Estimated by a model fitted to DFT

* cubic Li₂O(111) with a monoclinic MoO₂(100) overlayer: surrogate r²SCAN+rVV10 (remark: this method failed a lab check: work of separation) work per unit area to separate the interface into two free surfaces 1.17 J m⁻²
* cubic Al(110) with a cubic PtIn₂(111) overlayer: surrogate r²SCAN+rVV10 work per unit area to separate the interface into two free surfaces 1.87 J m⁻²
* Cu(001) on top of Ti-ended 211 MAX-type Ti₂GaC(0001): surrogate r²SCAN+rVV10 (remark: this method has passed no lab check, and failed one on pairs that react) reversible work per unit area to separate the interface into two free surfaces 4.38 J m⁻²
* tetragonal MgGeP₂(001) with a tetragonal Ba₂Nb₅O₉(001) overlayer: surrogate r²SCAN+rVV10 (remark: this method failed a lab check: work of separation) work per unit area to separate the interface into two free surfaces 1.23 J m⁻²